Estimates from a network trained on simulations for materials that may not exist (not simulated directly):

BeSi2Te (space group R3m) by ML-r2SCAN -> high-frequency dielectric constant ε_∞ (r2SCAN) 10.1
MnMgNa2F6 (space group P3) by ML-r2SCAN+U and HSE06 -> ε_inf 1.99
TiCaBa6SbP3O20 (space group R3c) by ML-HSE06 -> ε_inf 3.19
Ti3Sc18Zr3N26 (space group P2/m) by ML-r2SCAN -> ε_inf 10.6